Rough figures, taken from calculations and perturbed at random.

According to approximate HSE, the segregation energy from bulk In₀.₅Al₀.₅As for In₀.₅Al₀.₅As on (001) In₀.₅Ga₀.₅As with O substitution for As at the interface (at a coverage of 1.44 × 10¹⁴ atoms cm⁻²) equals about -0.02 eV.
For Al₀.₂₅Ga₀.₇₅N on (0001) GaN with As substitution for N at the interface (at a coverage of 2.85 × 10¹⁴ atoms cm⁻²), we find the approximate HSE segregation energy from bulk Al₀.₂₅Ga₀.₇₅N to be -0.3 eV.
This section concerns Be substituting for Ga or In at the In₀.₂₅Ga₀.₇₅As/GaAs(001) interface (at a coverage of 1.56 × 10¹⁴ atoms cm⁻²), whose segregation energy from bulk In₀.₂₅Ga₀.₇₅As in approximate HSE is about 0.0 eV.
Evaluating the segregation energy from bulk GaP for an interstitial Li atom at the GaP-on-Si(001) interface (at a coverage of 1.69 × 10¹⁴ atoms cm⁻²) with approximate r²SCAN gives about -0.36 eV.
The segregation energy from bulk AlAs that approximate r²SCAN assigns to Sc substituting for Al or Ga at the AlAs/GaAs(001) interface (at a coverage of 1.56 × 10¹⁴ atoms cm⁻²) is about 0.11 eV.
Method: approximate r²SCAN; property: segregation energy from bulk GaAs; structure: Ge substituting for Al or Ga at the Al₀.₅Ga₀.₅As/GaAs(001) interface (at a coverage of 1.56 × 10¹⁴ atoms cm⁻²); value: -0.01 eV.
According to approximate HSE, the segregation energy from bulk GaAs for Fe substituting for Ga or In at the In₀.₂₅Ga₀.₇₅As/GaAs(001) interface (at a coverage of 1.56 × 10¹⁴ atoms cm⁻²) equals -0.1 eV.
Method: approximate HSE; property: dopant segregation energy (interface minus Si bulk); structure: Li in an interfacial interstitial site of the Ge-on-Si(001) heterostructure (at a coverage of 1.69 × 10¹⁴ atoms cm⁻²); value: about 0.08 eV.
Density functional theory with approximate r²SCAN puts the segregation energy from bulk Si₀.₅Ge₀.₅ for Tl in place of Ge or Si at the interface of Si0.5Ge0.5 on Si(111) (0.65×10¹⁴ per cm²) (remark: the alloy is an ordered stand-in) at 0.0 eV.
Evaluating the segregation energy from bulk GaN for Al₀.₂₅Ga₀.₇₅N on (0001) GaN with P substitution for N at the interface (at a coverage of 2.85 × 10¹⁴ atoms cm⁻²) with approximate r²SCAN gives about 0.0 eV.
At the approximate r²SCAN level, the dopant segregation energy (interface minus Si bulk) for Sn in place of Ge or Si at the interface of Ge on Si(111) (0.65×10¹⁴ per cm²) is about -0.07 eV.
The value we adopt for the approximate r²SCAN segregation energy from bulk AlN of AlN on GaN(0001) with H incorporated interstitially at the interface (at a coverage of 2.85 × 10¹⁴ atoms cm⁻²) is about -0.06 eV.
For a system consisting of substitutional Bi on Ge or Si sites at the Ge/Si(001) interface (at a coverage of 1.69 × 10¹⁴ atoms cm⁻²), the approximate HSE dopant segregation energy (interface minus Si bulk) is about 0.0 eV.
With exchange and correlation described by approximate r²SCAN, the dopant segregation energy (interface minus Ge bulk) for substitutional Sb on Ge or Si sites at the Ge/Si(110) interface (at a coverage of 0.8 × 10¹⁴ atoms cm⁻²) is 0.0 eV.
If approximate HSE is used for substitutional Zn on Ge or Si sites at the Ge/Si(001) interface (at a coverage of 1.69 × 10¹⁴ atoms cm⁻²), the resulting dopant segregation energy (interface minus Ge bulk) is 0.13 eV.
